Estimated by a model fitted to DFT

Formula, Method, Remark, Ideal work of separation (W_sep) [J/m^2]
film of trigonal Ta2C(01-11) on orthorhombic Cu2ZnSiS4(010), ML-estimated r²SCAN+rVV10, this method failed a lab check: work of separation, 1.57
P63/mmc Ti2GaC(0001) on C2/c Nb2O5(100), ML-estimated r²SCAN+rVV10, this method failed a lab check: work of separation, 4.42
film of hexagonal YB2(11-20) on cubic AlP(110), ML-estimated r²SCAN+rVV10, this method failed a lab check: work of separation, 2.3
film of hexagonal Tc(0001) on tetragonal TaTe4(100), ML-estimated r²SCAN+rVV10, -, 1.51
Fm-3m Cu(111) on Cmc21 Mg2PN3(100), ML-estimated r²SCAN+rVV10, this method failed a lab check: work of separation, 1.26
film of cubic TaC(100) on tetragonal CuAlTe2(110), ML-estimated r²SCAN+rVV10, this method failed a lab check: work of separation, 0.76
film of hexagonal YB2(10-10) on cubic BN(110), ML-estimated r²SCAN+rVV10, this method failed a lab check: work of separation, 2.72
film of hexagonal Ti2InN(0001) on tetragonal Nd2O2Te(103), ML-estimated r²SCAN+rVV10, this method failed a lab check: work of separation, 2.07
film of hexagonal Li3P(10-10) on orthorhombic AgCuS(010), ML-estimated r²SCAN+rVV10, -, 0.61
film of cubic Ag(111) on cubic MgAl2O4(111), ML-estimated r²SCAN+rVV10, this method failed a lab check: work of separation, 1.68
P63/mmc Nb2AlC(0001) on Pnma Ir2Si(010), ML-estimated r²SCAN+rVV10, -, 5.94
film of cubic BeTe(110) on cubic CaF2(110), ML-estimated r²SCAN+rVV10, -, 1.04